Estimates, from a fitted model

# ML-estimated modulus of elasticity [GPa]; ML-estimated linear expansion coefficient [10⁻⁶/K]
Ag6Mo5S3O27 is 39 16.2
TmZr3Os2 is 130 7.3
Fe0.93Ni0.07Si is 280 11.3
GdSi2 is 110 12.8
Zr0.45Y0.55O1.926 is 230 9.5
Hf0.44Ta0.56C0.94 (Fm-3m, no. 225) is 503 7.2
Mn1.95Mo0.05AlB2 is 250 12.1
TaZrTi (Im-3m, no. 229) is 73 7.3
IrP2Cr2 is 250 9.9
NiGe0.99Al0.01 (Pnma, no. 62) is 160 13.9
CaVAs is 100 14.1
Ti0.78Zr0.22C is 430 8.0
TiTa4N5 is 490 6.5
FeTe5 (Cmmm, no. 65) is 46 19.9
Ti3Si0.32Ge0.68C2 is 320 9.0
CaN is 100 16.3
SnSi3Te4 is 40 12.8
BaCaSi is 47 15.4
Sc5Ge3 is 160 12.3
ZrLa2 is 47 8.1
Co0.08Ru0.92Se1.97 is 210 9.1
Al18C6H12O5 is 140 7.7
V3Ta2C3O2 is 320 7.7
Co2O3 is 290 8.1